Estimates for ideal, clean interfaces

{"formula": "cubic Ti₃InN (111) on TaN (101̄0) [P6̄2m]", "xc": "surrogate r²SCAN+rVV10", "ideal work of separation [J m⁻²]": 5.5}
{"formula": "cubic Mo₃Ga (111) on hexagonal Ta₂GaC (0001)", "xc": "surrogate r²SCAN+rVV10", "ideal work of separation [J m⁻²]": 4.8}
{"formula": "Pnma BaH2(001) on Pnma LaAsTe(101)", "xc": "surrogate r²SCAN+rVV10", "ideal work of separation [J m⁻²]": 0.9}
{"formula": "W (111) [Im3̄m] on rhombohedral LaAlO₃ (101̄1)", "xc": "surrogate r²SCAN+rVV10", "remark": "this method failed a lab check: work of separation", "ideal work of separation [J m⁻²]": 1.5}
{"formula": "hexagonal ZrB₂ (0001) on cubic Cu₃Au (111)", "xc": "surrogate r²SCAN+rVV10", "ideal work of separation [J m⁻²]": 3.9}
{"formula": "cubic LaMg₃ (111) on cubic LaMg₂ (111)", "xc": "surrogate r²SCAN+rVV10", "ideal work of separation [J m⁻²]": 1.8}